According to ML-r2SCAN, MnAl₃ (#70) has a total magnetic moment per atom of 0.000 Bohr magnetons per atom.
According to ML-r2SCAN, Cu7Si6O18 (R3) has a total magnetic moment per atom of 0.077 Bohr magnetons per atom.
According to ML-r2SCAN, In₃NiO₆ (#99) has a total magnetic moment per atom of 0.041 Bohr magnetons per atom.
According to ML-r2SCAN, Sc₇GeS₅ (#63) has a total magnetic moment per atom of 0.001 Bohr magnetons per atom.
According to ML-r2SCAN, Hf₄ZrC₄ (#12) has a total magnetic moment per atom of 0.000 Bohr magnetons per atom.
According to ML-r2SCAN, Ra₂MgWO₆ (#225) has a total magnetic moment per atom of 0.000 Bohr magnetons per atom.
At the ML-r2SCAN+U level, Ta₂Ni₃O₁₀ (#62) shows a total magnetic moment per atom of 0.024 Bohr magnetons per atom.
According to ML-r2SCAN, Mg₄NiSe₅ (#1) has a total magnetic moment per atom of 0.000 Bohr magnetons per atom.